Learned estimates of DFT results (not simulated directly)

In0.625Al0.375P/Al0.4375Ga0.5625As interface, coherently strained to (110)-oriented GaAs; ML-HSE06+SOC (remark: this method failed a lab check); ΔEv (In0.625Al0.375P relative to Al0.4375Ga0.5625As) -0.34 eV
In0.1875Ga0.8125Sb/CdS0.125Se0.875 interface, coherently strained to (001)-oriented InP; ML-HSE06+SOC (remark: this method failed a lab check); ΔEv (In0.1875Ga0.8125Sb relative to CdS0.125Se0.875) 1.68 eV
ZnS0.6875Te0.3125/Si0.3125Ge0.6875 interface, coherently strained to (001)-oriented AlAs0.75P0.25; ML-HSE06+SOC (remark: this method failed a lab check); ΔEv (ZnS0.6875Te0.3125 relative to Si0.3125Ge0.6875) -0.92 eV
Si0.3125Ge0.625Sn0.0625/GaAs on GaAs0.5625P0.4375(001); ML-HSE06+SOC (remark: this method failed a lab check); ΔEv (Si0.3125Ge0.625Sn0.0625 relative to GaAs) 0.45 eV